Machine-learning estimates for known or invented materials (not calculations)

[ML-DFT-r2SCAN] CaHoSi [P213]: plasma frequency ω_p = 1.60 eV
[ML-r²SCAN+rVV10 with HSE06 band edges] cubic ZnGa2O4(100)/tetragonal AgInSe2(110) interface: valence band discontinuity ΔE_v (positive if higher in ZnGa2O4) = -2.86 eV